According to ML-r²SCAN+rVV10 with HSE06 band edges, F replacing S (FS) in trigonal AgScP2S6 (P-31c, no. 163) (remark: further charges may be stable) has an E(+/0) - E_VBM of 1.27 eV.
At the ML-HSE06 level, N replacing S (NS) in monoclinic zirconium trisulfide (P21/m, no. 11) (remark: further charges may be stable) shows an E(+/0) - E_VBM of 0.48 eV.
According to ML-HSE06, S replacing F (SF) in orthorhombic Ra3GaF9 (Pnma, no. 62) (remark: further charges may be stable) has an E(+/0) - E_VBM of 3.22 eV.
According to ML-DD-RSH-CAM, Th replacing Cd (ThCd) in orthorhombic Cu2CdSiTe2S2 (Fmm2, no. 42) (remark: further charges may be stable) has an E(+/0) - E_VBM of 1.23 eV.